Estimates, from a fitted model

ML-estimated average atomic volume [Å³]:
CuGeS7Y3, 20.2
Eu-Bi compound Eu4Bi3, 35.6
CdNa2O9Se3Sn, 14.44
InH12C4P, 10.61
SrPH4O4.99S0.01Cl (P-1), 11.83
BaHgSnSe4, 31.1
SrH8C2S2N2O4, 12.32
F2Ga2Lu2O5, 11.57
Na2Zn(SiS3)2 (I4/mcm), 22.2
Cl3Eu2H6MoOSe (P21/c, #14), 16.06
FO2RbSe, 18.71
europium erbium oxide EuErO3 (Pnma, #62), 14.00
strontium lanthanum beryllium oxide SrLa2BeO5 (P21/c, #14), 13.36
Ba2CaCoO6, 14.49
Cd2F6OZn2, 12.34
barium sodium vanadium sulfide Ba3NaVS6, 26.1